Surrogate-model predictions for real and hypothetical materials (not first-principles results)

Lu3IrO7 in C2/c was studied in ML-r²SCAN, where its r2SCAN-calculated ε_inf equals 6.57.